Estimates, from a fitted model

# ML-estimated atomic volume [Å³/atom]; ML-estimated shear modulus μ [GPa]; ML-estimated energy of formation [eV/at.]
BaYIn2O5 14.60 59 -2.67
Ca4MnTaO8 12.70 74 -3.14
Gd3Re3P7 17.53 78 -0.92
Nd5Ti2ZnS5O7 16.65 48 -2.95
Fe0.2Cr0.8F4 12.98 15 -2.48
Co0.25TiS1.25Te0.75 20.5 30 -1.16
CaCoAs2O7 12.54 39 -1.91
Cs2TeH2O5 17.37 11 -1.49
YSiPd 18.44 59 -1.05
H5MoC3F4N3 10.75 9 -0.75
SrInFeP3O12 12.67 46 -2.51
Sr2EuSbO6 14.25 63 -2.94
Pm-3m Sn3O 22.5 20 -0.57
Rb4Sb3Br7F12 25.0 5.6 -2.06
CsFeVP2HO9 13.88 28 -2.30
Pbca Na2NiS2O8 12.01 30 -1.80